Output of a DFT surrogate for materials that may not exist.

formula  symmetry  theory  remark  result
AlPd6La2B  R-3m, no. 166  ML-r2SCAN meta-GGA  -  absorption of a small sphere in water (400 to 700 nm) 18.1 μm²/μm³
OsO2 on an AlN(0001) substrate  -  ML-r2SCAN with HSE06 band edges  this method failed a lab check  hole barrier 2.09 eV
GaCu6Hg3Bi2As12  P-4  ML-r2SCAN meta-GGA  -  states at Fermi level with spin-orbit coupling 0.370 per eV per atom
GaPtLa2  Amm2, no. 38  ML-r2SCAN meta-GGA  -  reflectance (dip in reflectance) 41.8 %
Ga2Zn2TiHf  P-3m1, no. 164  ML-r2SCAN meta-GGA  -  rms Fermi velocity 4.57 ×10⁵ m/s
MgFr2GeTe2Se2  P-421m, no. 113  ML-DD-r2SCANH with spin-orbit coupling  -  excess of the least direct gap over the band gap by DD-r2SCANH 0.084 eV
ErCs2BO4  I-4, no. 82  ML-PBE0  4f moments left out  magnetic moment 0.000 μB per atom
NiGe4Pd14Pt3  P4mm, no. 99  ML-r2SCAN meta-GGA  -  rms Fermi velocity 3.88 ×10⁵ m/s